{"formula": "CeNi2Si (cerium nickel silicide)", "sg": "Cmcm, orthorhombic", "case": "(131) surface plane", "xc": "ML-RPBE", "adsorption energy of H by RPBE [eV]": -0.6}
{"formula": "KZnBiSb (potassium zinc bismuth antimonide)", "sg": "I4/mmm, tetragonal", "case": "(101) surface plane", "xc": "an ML model of the study of adsorption in HSE06+D4 (starting from r2SCAN's structures)", "adsorption energy of H by HSE06+D4 [eV]": 0.1}
{"formula": "Mg2IrCu intermetallic", "sg": "F-43m, cubic", "case": "(100) surface plane", "xc": "ML-RPBE", "adsorption energy of CH3 by RPBE [eV]": 0.7}
{"formula": "CrSn4Ni4", "sg": "P4/nmm", "case": "(001) surface", "xc": "ML-RPBE", "adsorption energy of O by RPBE [eV]": 0.9}
{"formula": "TePtIn", "sg": "P-62m, hexagonal", "case": "(11-21) surface plane", "xc": "ML-r²SCAN", "adsorption energy of H by r2SCAN [eV]": -0.3}
{"formula": "CsPI3", "sg": "P21/c", "case": "(110) surface", "xc": "an ML model of the study of adsorption in HSE06 (starting from r2SCAN+rVV10's structures)", "adsorption energy of CO by HSE06 [eV]": 0.0}
{"formula": "Sc11Ge2CS6", "sg": "Immm, orthorhombic", "case": "(011) surface plane", "xc": "ML-r²SCAN", "adsorption energy of O by r2SCAN [eV]": -3.1}
{"formula": "In3Te", "sg": "Pm-3n", "case": "(110) surface", "xc": "ML-r²SCAN", "adsorption energy of H by r2SCAN [eV]": 0.3}